- Pt(111)/ML h-BN: ML-r2SCAN+rVV10 unrelaxed work of separation W_sep 0.49 J m⁻²
- amorphous Cu61Ga27P12: ML-r2SCAN (remark: a learned potential made the glass) ρ 7.40 g/cm³